Surrogate-model predictions

hexagonal Zn(0001)/tetragonal SrGa4(101) stack by estimated r²SCAN+rVV10 → work of separation 1.2 J/m²
cubic Ca(100)/hexagonal MnSb(10-10) stack by estimated r²SCAN+rVV10 → work of separation 1.8 J/m²
cubic Ba2MgWO6(100)/tetragonal CaGeN2(001) stack by estimated r²SCAN+rVV10 → work of separation 2.6 J/m²
hexagonal Ti2AlN(0001)/hexagonal LaZn5(0001) stack by estimated r²SCAN+rVV10 → work of separation 3.9 J/m²